Estimates from a network trained on simulations for real and hypothetical materials.

Q: What does ML-r²SCAN with hybrid band edges give for amorphous Y0.7Si0.3O1.41N0.16 on monolayer MoS2 (remark: a learned potential made the glass; this method failed a lab check)?
A: The electron barrier is 3.2 eV.

Task: estimate the ML-r²SCAN with hybrid band edges result for amorphous Hf0.7Sc0.3O1.85 on 4H-SiC (remark: a learned potential made the glass; this method failed a lab check).
Answer: electron barrier 0.8 eV

Task: estimate the ML-r²SCAN with hybrid band edges result for a-Pr0.6Ti0.4O1.46N0.16 on a GaN substrate (remark: a learned potential made the glass; this method failed a lab check; 4f levels left out).
Answer: electron barrier 1.3 eV

Q: What does ML-r²SCAN with hybrid band edges give for amorphous Ge0.8Nb0.2O2.1 on Ge (remark: a learned potential made the glass; this method failed a lab check)?
A: The electron barrier is 1.6 eV.

Q: What does ML-r²SCAN with hybrid band edges give for a-GeO2 on a Si3Ge substrate (remark: a learned potential made the glass; this method failed a lab check)?
A: The electron barrier is 0.8 eV.

Task: estimate the ML-r²SCAN with hybrid band edges result for amorphous Y2Si2O7 on GaN (remark: a learned potential made the glass; this method failed a lab check).
Answer: electron barrier 2.7 eV

Task: estimate the ML-r²SCAN with hybrid band edges result for a-B0.8As0.2O1.7 on a ML WS2 substrate (remark: a learned potential made the glass; this method failed a lab check).
Answer: electron barrier 2.3 eV

Task: estimate the ML-r²SCAN with hybrid band edges result for amorphous Si0.9Al0.1O1.95 on GaAs (remark: a learned potential made the glass; this method failed a lab check).
Answer: electron barrier 3.9 eV

Q: What does ML-r²SCAN with hybrid band edges give for a-Nb0.9Ti0.1O2.45 on a 4H-SiC substrate (remark: a learned potential made the glass; this method failed a lab check)?
A: The electron barrier is -0.2 eV.

Q: What does ML-r²SCAN with hybrid band edges give for amorphous Al0.9Sc0.1O0.91N0.39 on monolayer WSe2 (remark: a learned potential made the glass; this method failed a lab check)?
A: The electron barrier is 1.3 eV.

Q: What does ML-r²SCAN with hybrid band edges give for a-GeSiO4 on a Ge substrate (remark: a learned potential made the glass; this method failed a lab check)?
A: The electron barrier is 2.7 eV.

Q: What does ML-r²SCAN with hybrid band edges give for amorphous Ta0.6Lu0.4O2.1 on GaN (remark: a learned potential made the glass; this method failed a lab check)?
A: The electron barrier is 1.6 eV.

Q: What does ML-r²SCAN with hybrid band edges give for a-Hf0.5Mg0.5O1.09N0.27 on a 4H-SiC substrate (remark: a learned potential made the glass; this method failed a lab check)?
A: The electron barrier is 0.3 eV.

Q: What does ML-r²SCAN with hybrid band edges give for a-TiO1.71N0.19 on a 4H-SiC substrate (remark: a learned potential made the glass; this method failed a lab check)?
A: The electron barrier is -0.6 eV.

Q: What does ML-r²SCAN with hybrid band edges give for amorphous Mg0.7Nb0.3O1.45 on Ge (remark: a learned potential made the glass; this method failed a lab check)?
A: The electron barrier is 2.1 eV.

Task: estimate the ML-r²SCAN with hybrid band edges result for amorphous In0.5Er0.5O1.09N0.27 on 4H-SiC (remark: a learned potential made the glass; this method failed a lab check; 4f levels left out).
Answer: electron barrier -1.6 eV